Estimates from a network trained on simulations for known or invented materials (not calculations).

MgZrO3 (R3c) by ML-r²SCAN+U -> elastic modulus (E) 230 GPa
Ba2MnSnO6 (P4/mmm) by ML-r²SCAN+U -> elastic modulus (E) 261 GPa